an ML model of a dielectric-dependent hybrid with spin–orbit coupling predicts that β-Al0.25In0.25Ga1.5O3/β-Al1.25In0.5Ga0.25O3 on β-Al0.5Ga1.5O3(001) (remark: this method failed a lab check) has a hole barrier from the first layer into the second of 0.10 eV.
ML-r2SCAN gives glassy Si-Mg-Al-B-O-N (cation ratio Si:Mg:Al:B = 66:17:10:7, N/(N+O) = 0.2) (remark: a learned potential made the glass) a static dielectric constant of 6.07.